Calculated results with some random noise added

crystal & space group & case & theory & association energy (positive if bound) for Fermi level at the host's own trapped hole's level [eV] \\
\hline
beta-gallium oxide & C2/m & substitutional Ti impurity at the Ga site paired with a substitutional Zr impurity at the Ga site (TiGa–ZrGa) & approximate HSE06 & -0.24 \\